# Properties predicted by machine learning for known or invented materials (not calculations)

We ran ML-r2SCAN+rVV10 on the (21-1) face of MnC2H6SeCl (#14) and found that its specific surface energy is 0.18 J m⁻².
We ran ML-r2SCAN+rVV10 on the (213) face of Cd1 I2 Na1 (#122) and found that its specific surface energy is 0.18 J m⁻².